Machine-learning estimates for known or invented materials (not first-principles results):

| formula | space group | theory | elastic constant C12 [GPa] |
|---|---|---|---|
| orthorhombic Pd4Ba3Ge4 | Immm | ML-DFT-r2SCAN | 43 |
| trigonal Ru3SnNi9Co6Al11 | P3m1 | ML-DFT-r2SCAN | 121 |
| hexagonal GaSrSi | P6_3/mmc | ML-DFT-r2SCAN | 35 |
| orthorhombic ZrGeBiPt | Pmmn | ML-DFT-r2SCAN | 79 |